Estimates, from a fitted model

For each compound: ML-estimated Debye temperature θ_D [K]; ML-estimated volume per atom [Å³ per atom]; ML-estimated bulk modulus [GPa]
Ba3 Co2 O6: 303, 15.59, 104
Ba1 Sb3: 172, 34.1, 30.7
As2 Ge1 Mg1: 296, 24.3, 63
CrInS: 265, 19.10, 57
Cd1 Mg1 Rh2: 327, 15.59, 139
N3 O9 Pd1: 220, 13.66, 14.6
In1 Pr5 Pt1: 171, 30.1, 48.4
TmGe12Os4: 349, 16.79, 151
Al1 Nd4 Ru1: 192, 27.2, 58
Mo₅P₂.₄₂B₀.₅₈: 466, 13.54, 269
AlHg2: 125, 20.6, 58
Ag2 K1: 175, 25.4, 35.8
BRuC: 673, 8.90, 308
HgFe2S4: 219, 20.7, 43.4
Co1 Ge3 Y2: 348, 19.33, 95
CaGe₀.₀₂Si₁.₉₈B₂O₈: 726, 10.43, 108
YbSb₀.₇Tl₀.₃Au (space group #186): 170, 24.2, 70
Fe1 Zr1: 391, 16.30, 137
Bi2 Sr1 (space group #63): 149, 33.5, 40.0
Cu1 La1 Pb1: 227, 25.5, 61
ZnCu2SnS2Te2: 247, 23.7, 59
Al9 Ca1 Mn2: 491, 16.62, 87
LaAl9Co2: 482, 17.14, 94
SiSnPt5: 257, 15.56, 209
Nd4Fe3I3O9: 277, 17.62, 75
Ni1 Re1 Si1: 387, 12.25, 249
Al4 B1 La1 Si2: 450, 18.01, 92
KGa₀.₇Al₀.₃Se₂: 188, 28.1, 22.9
Cs4Fe3Br13: 122, 33.0, 13.0
Fe7 Ta3 (space group #217): 398, 12.96, 229
Cu1 Hg2 In1 Se4: 177, 26.3, 53
Pd2 Sb1 Sn1: 203, 19.15, 106